Surrogate-model predictions

We ran surrogate HSE06 on a nearest-neighbor pair of a cobalt interstitial and yttrium on the germanium site in α-quartz GeO2 and found that its binding energy (positive if they attract) (between neutral defects) is 4.84 eV.
We ran ML-HSE06 on Li on Hf's site next to a vacancy of O in HfZrO4 [Pc] (an ordered alloy) and found that its pair binding energy at total charge +2 is 1.28 eV.
We ran estimated HSE06 on the Cu interstitial immediately neighbouring a single Au atom replacing Si in diamond cubic Si [Fd-3m] and found that its defect-pair binding energy for Au_Si(0) + Cu_i(+1) → Au_Si–Cu_i(+1) is 0.5 eV.
We ran surrogate HSE06 on the first-neighbour pair formed by the B_C substitutional defect and N at an interstitial site in 4H-SiC and found that its binding energy of the complex formed via B_C(+1) + N_i(+2) → B_C–N_i(+3) is 3.52 eV.
When the first-neighbour pair formed by an interstitial Ni atom and Li at a site normally held by Zn in zinc-blende ZnTe is calculated with ML-estimated HSE06, the binding energy at E_F = the valence band's top is 0.91 eV.
When the F_i defect and C occupying one O site side by side in tetragonal SrTiO3 is calculated with ML-predicted HSE06, the stabilization energy of the pair in C_O(+4) + F_i(-1) → C_O–F_i(+3) is 0.83 eV.
When a nearest-neighbor pair of W at a Zr site and a Nb atom occupying a Zr site in monoclinic ZrO2 is calculated with ML-predicted HSE06, the equilibrium binding energy at the conduction band's bottom is -0.08 eV.
When a nearest-neighbor pair of sodium replacing a zinc atom and arsenic in place of one oxygen atom in wurtzite ZnO [P63mc] is calculated with estimated HSE06, the fixed-charge binding energy (q = +2) is 2.38 eV.
We ran ML-estimated HSE06 on Na at a Zn site beside Ag in place of one Zn atom in zinc-blende ZnS and found that its binding energy with the Fermi level at the valence band's top is 0.52 eV.
When a nearest-neighbor pair of Sn on the Si site and Mg substituting for Zr in zircon, ZrSiO4 is calculated with ML-estimated HSE06, the binding energy of the -4 complex is -0.92 eV.
When substitutional Mo on the Hf sublattice next to a missing O atom in monoclinic HfO2 [P21/c] is calculated with ML-predicted HSE06, the defect-pair binding energy for Mo_Hf(0) + v_O(+2) → Mo_Hf–v_O(+2) is 0.25 eV.
We ran ML-predicted HSE06 on a complex of a vacancy left by a missing Ga atom and a single P atom replacing Ga at nearest-neighbour separation in zinc-blende GaSb and found that its pair binding energy (P_Ga(+2) + v_Ga(-2) → P_Ga–v_Ga(0)) is 1.04 eV.
We ran ML-HSE06 on the N vacancy with an extra F atom between lattice sites as its nearest neighbour in wurtzite GaN [P63mc] and found that its defect-pair binding energy for v_N(+1) + F_i(+1) → v_N–F_i(+2) is 2.65 eV.
When Nb substituting for Hf paired with an extra, interstitial Hf atom in hafnon (HfSiO4) is calculated with estimated HSE06, the pair binding energy at total charge -1 is 2.52 eV.
When the Li_In-Sb_Ga pair in InGaZnO4 [P2/m] (an ordered alloy) is calculated with surrogate HSE06, the binding energy for E_F pinned at mid-gap is 1.36 eV.
When the Mg_Ti-Fe_i complex in rutile (TiO2) is calculated with ML-estimated HSE06, the energy lowering upon pairing, Mg_Ti(-1) + Fe_i(+3) → Mg_Ti–Fe_i(+2) is 0.72 eV.